FePd₂Sr₂F₁₂ (C2, No. 5) / ML-PBEsol+U / static dielectric constant 7.5
ordered Mg₀.₂₅Zn₀.₇₅Te (P4̄3m, No. 215) / ML-r²SCAN and r²SCAN+rVV10 / static dielectric constant 9.5
Nb₃HfO₆ (R3̄, No. 148) / ML-r²SCAN / static dielectric constant 13.4
TlKO (C2/m, No. 12) / ML-r²SCAN / static dielectric constant 9.9